Estimated by a model fitted to DFT

formula & theory & remark & ideal work of separation [J m⁻²] \\
\hline
CsCl-type SmRh(111)/cubic LuPd(110) stack & ML-estimated r2SCAN+rVV10 & - & 2.78 \\
C15 YNi$_2$(111)/trigonal TiS$_2$(0001) stack & ML-estimated r2SCAN+rVV10 & this method failed a lab check: work of separation & 2.55 \\
WC-type MoP(0001)/orthorhombic ZrGe$_2$(010) stack & ML-estimated r2SCAN+rVV10 & - & 4.78 \\
hexagonal Zr$_3$Al$_3$C$_5$(0001)/tetragonal Nb$_5$Se$_4$(110) stack & ML-estimated r2SCAN+rVV10 & - & 1.42 \\
hexagonal Cd(0001)/monoclinic HfTe$_3$(001) stack & ML-estimated r2SCAN+rVV10 & - & 0.63 \\
cubic SrTl(110)/perovskite YScO$_3$(001) stack & ML-estimated r2SCAN+rVV10 & this method failed a lab check: work of separation & 1.43 \\
Pm-3m SrHg(110) on Pm-3m ScAl3(111) & ML-estimated r2SCAN+rVV10 & - & 1.59 \\
R-3c InF3(01-12) on Fm-3m Xe(111) & ML-estimated r2SCAN+rVV10 & - & 0.21 \\
hcp Os(10$\bar{1}$1)/δ-Ni$_2$Si(100) stack & ML-estimated r2SCAN+rVV10 & - & 4.74 \\
I4/mcm Mo5Si3(110) on Pnnm CaCl2(010) & ML-estimated r2SCAN+rVV10 & this method failed a lab check: work of separation & 0.74 \\
P-3m1 SiTe2(01-11) on Pmn21 Cu2ZnSiS4(110) & ML-estimated r2SCAN+rVV10 & this method failed a lab check: work of separation & 0.27 \\
cubic YbHg(110)/L12 NbIr$_3$(100) stack & ML-estimated r2SCAN+rVV10 & - & 3.34 \\
CuPd(110)–YOF(0001) interface & ML-estimated r2SCAN+rVV10 & this method failed a lab check: a work of adhesion's change between two substrates & 0.54 \\
hexagonal Pt$_2$Ge(10$\bar{1}$0)/cubic TmMg(110) stack & ML-estimated r2SCAN+rVV10 & - & 4.04 \\
C15 YNi$_2$(110)/fcc Ni(100) stack & ML-estimated r2SCAN+rVV10 & - & 4.29 \\
P63/mmc La(0001) on Pm-3m TmMg(110) & ML-estimated r2SCAN+rVV10 & - & 1.91 \\
413 MAX phase AlTi$_4$N$_3$(0001)/cubic RuAl(110) stack & ML-estimated r2SCAN+rVV10 & - & 5.29 \\
tetragonal Co$_2$B(211)/cubic CoSi$_2$(110) stack & ML-estimated r2SCAN+rVV10 & - & 4.42 \\
SnSe(010) [Cmcm]/orthorhombic Ba$_2$ZnAs$_2$(010) stack & ML-estimated r2SCAN+rVV10 & - & 0.65 \\
P63/mmc NbSe2(0001) on R-3m KYS2(10-14) & ML-estimated r2SCAN+rVV10 & this method failed a lab check: work of separation & 0.41 \\
hexagonal Ho(0001)/β′-NbRu(101) stack & ML-estimated r2SCAN+rVV10 & - & 3.6 \\
bcc Nb(110)/hexagonal Ru(0001) stack & ML-estimated r2SCAN+rVV10 & - & 5.36 \\
P21/c MoO2(100) on P4/mbm V3B2(100) & ML-estimated r2SCAN+rVV10 & - & 3.12 \\
Cmcm NbB(001) on P-6m2 NbN(10-11) & ML-estimated r2SCAN+rVV10 & - & 3.79 \\
hexagonal La(0001)/orthorhombic Ba$_3$P$_4$(010) stack & ML-estimated r2SCAN+rVV10 & this method failed a lab check: work of separation & 1.41 \\
trirutile MgSb$_2$O$_6$(100)/tetragonal NiF$_2$(100) stack & ML-estimated r2SCAN+rVV10 & - & 2.45 \\
antifluorite Rh$_2$P(100)/rock-salt MgO(100) stack & ML-estimated r2SCAN+rVV10 & this method failed a lab check: work of separation & 1.44 \\
cubic LaB$_6$(111)/cubic CoAl$_2$O$_4$(111) stack & ML-estimated r2SCAN+rVV10 & this method failed a lab check: work of separation & 1.29 \\
P63/mmc AuSn(10-10) on Pnma SrRuO3(010) & ML-estimated r2SCAN+rVV10 & - & 1.39 \\
orthorhombic Mo$_2$C(010)/α-B$_6$O(10$\bar{1}$1) stack & ML-estimated r2SCAN+rVV10 & this method failed a lab check: work of separation & 4.41 \\
rhombohedral LiPb(11$\bar{2}$0)/trigonal MgI$_2$(0001) stack & ML-estimated r2SCAN+rVV10 & this method failed a lab check: work of separation & 0.21 \\
P4/nmm TaMoN(001) on P63/mmc Tc(0001) & ML-estimated r2SCAN+rVV10 & - & 2.86 \\